## AlGaLa₂O (P4/mmm, #123)
ML-r²SCAN results
plasma frequency along the direction where it is highest: 3.20 eV

## Au₃Ca₂NiSn₄ (P4̄m2, #115)
ML-r²SCAN results
plasma frequency along the direction where it is highest: 5.37 eV

## Ba2Ni5B4 (C2/m)
ML-r²SCAN results
plasma frequency along the direction where it is highest: 3.38 eV

## SSb₂SiY₄ (P2/m, #10)
ML-r²SCAN results
plasma frequency along the direction where it is highest: 2.31 eV

## Ni₄RhSn₂Sr (P6̄m2, #187)
ML-r²SCAN results
plasma frequency along the direction where it is highest: 5.15 eV

## Co₂Si₂TaZr (Pm, #6)
ML-r²SCAN results
plasma frequency along the direction where it is highest: 2.29 eV

## PdRh₄Zn₅ (P4/mmm, #123)
ML-r²SCAN results
plasma frequency along the direction where it is highest: 6.48 eV

## CrSi₄Ta₂ (Immm, #71)
ML-r²SCAN results
plasma frequency along the direction where it is highest: 2.89 eV

## AuW₂ (Fmmm, #69)
ML-r²SCAN results
plasma frequency along the direction where it is highest: 6.13 eV

## Y2Rh3Ge (R-3m)
ML-r²SCAN results
plasma frequency along the direction where it is highest: 5.72 eV

## ScTi2Mg (P4/mmm)
ML-r²SCAN results
plasma frequency along the direction where it is highest: 2.27 eV

## SrIrZn2Sn (Imm2)
ML-r²SCAN results
plasma frequency along the direction where it is highest: 5.05 eV

## Co₂₇Pt₈S₂₄Ti₉ (Cmmm, #65)
ML-r²SCAN results
plasma frequency along the direction where it is highest: 1.71 eV

## Ag₄AuPt (C2/m, #12)
ML-r²SCAN results
plasma frequency along the direction where it is highest: 7.16 eV

## Mg₂Pd₉Ti (P4/mmm, #123)
ML-r²SCAN results
plasma frequency along the direction where it is highest: 4.42 eV

## CaErInZn (P4mm, #99)
ML-r²SCAN results
plasma frequency along the direction where it is highest: 4.79 eV

## Dy₃Ga₉Sc₂ (Immm, #71)
ML-r²SCAN results
plasma frequency along the direction where it is highest: 3.82 eV

## MgOPd₃ (C2/m, #12)
ML-r²SCAN results
plasma frequency along the direction where it is highest: 3.68 eV

## Cu₁₅GaIrO₁₂ (P3̄1c, #163)
ML-r²SCAN results
plasma frequency along the direction where it is highest: 0.88 eV

## Mg2Pt5Ge (Cmmm)
ML-r²SCAN results
plasma frequency along the direction where it is highest: 3.26 eV

## NdCuAl3 (I4mm)
ML-r²SCAN results
plasma frequency along the direction where it is highest: 4.69 eV

## GaNb₂Sb₃ (P4̄m2, #115)
ML-r²SCAN results
plasma frequency along the direction where it is highest: 2.01 eV

## NiAu2Mg (P4mm)
ML-r²SCAN results
plasma frequency along the direction where it is highest: 6.40 eV

## NiSn₂Te₂ (Pmmn, #59)
ML-r2SCAN+rVV10 results
plasma frequency along the direction where it is highest: 4.21 eV